| formula | symmetry | method | remark | result |
|---|---|---|---|---|
| Cs6W2O7ClBr3 | #156 | ML-DFT-r2SCAN | - | vibrational free energy at 1000 K -455 meV atom⁻¹ |
| LaFeBi3Au | #129 | ML-r²SCAN+rVV10 | - | T_D 163 K |
| RbNa5Be8O11 | P-1 | ML-DFT-r2SCAN | - | dE_g/dP 87 meV/GPa |
| TiWGe2 | Amm2 | ML-DFT-r2SCAN | - | elastic constant C11 284 GPa |
| In5Ga17AgBi13P8 | #70 | ML-r²SCAN+rVV10 | - | rms Fermi velocity ⟨v_F²⟩^(1/2) 5.16 ×10⁵ m/s |
| BaCaZnTeO6 | #216 | ML-r²SCAN+rVV10 | - | Young's modulus E 163 GPa |
| InRhSe3 | #11 | ML-r²SCAN with spin–orbit coupling | - | electronic band gap at the r2SCAN+SOC level 0.48 eV |
| Ca2FeGa | #38 | ML-DFT-r2SCAN | - | atomic volume 25.5 Å³/atom |
| Cs2W2O7 | #14 | ML-DFT-r2SCAN | - | predicted smallest direct band-gap energy E_g,dir 3.22 eV |
| HgB2O4 | #15 | ML-DFT-r2SCAN | - | vibrational free energy at 50 K 106.2 meV atom⁻¹ |
| Au8Ni4B | #227 | ML-DFT-r2SCAN | - | mean sound velocity v_m 1.65 km s⁻¹ |
| amorphous Bi0.37Ga0.35Ta0.18Pb0.1Ox | - | ML-r²SCAN with HSE06's shift | a learned potential made the glass; this method failed a lab check | real part of the refractive index at 633 nm 2.182 |
| Ba2SbAt | #166 | ML-r²SCAN+rVV10 | - | max. phononic bandgap width 1 cm^-1 |
| RbFr2GdNb2O8 | #164 | ML-DFT-r2SCAN | - | spontaneous magnetization 0.288 T |
| Li2Sc3Bi3W2O16 | #5 | ML-r²SCAN+rVV10 | - | atomic volume 12.5 Å³/atom |
| BiBa2SbO6 | #146 | ML-DFT-r2SCAN | - | m* (hole polaron) 2.33 mₑ |